Machine-learning estimates, not calculations

We ran ML-estimated r2SCAN+rVV10 on the TaB2(0001)/KMgF3(100) interface (remark: this method failed a lab check: work of separation) and found that its work of separation is 0.8 J/m².
When the MgPd(110)/Nb5N6(10-10) interface is calculated with ML-estimated r2SCAN+rVV10, the work of separation is 2.7 J/m².
We ran ML-estimated r2SCAN+rVV10 on Fm-3m TaN(100) on Cmcm Pd3S(110) and found that its work of separation is 2.5 J/m².
When the ScGe(111)/AgGaS2(103) interface is calculated with ML-estimated r2SCAN+rVV10 (remark: this method failed a lab check: work of separation), the work of separation is 1.5 J/m².